Values estimated by a neural network for known or invented materials

rutile-type ZnF<sub>2</sub>(110)/Ir(001) interface | ML-r²SCAN+rVV10 with HSE06 band edges | electron barrier: 2.16 eV